Estimates, from a fitted model

compound | ML-estimated average volume per atom [Å³]
Ce3P12Ru4 = 16.90
Lu0.98Ti0.02 = 29.3
monoclinic V4SmCsO12 (#15) = 15.78
BaFeHO2 = 13.19
Cs2NaN7 = 20.0
orthorhombic LiCSN (#57) = 17.07
CuS2O5 = 14.07
RuSn3Y = 22.4
RbBOF2 = 15.58
monoclinic Y2CaO4 (#12) = 13.87
Zn0.4Mg0.6Ga2O4 = 10.32
Cu7Tb3Si2 = 16.07
EuF6Ag3C6N6O3 = 14.72
PdMg3Cs8Br18 = 37.4
Pt3C6Cl11O6 = 21.4
AlCdMgF7 = 11.82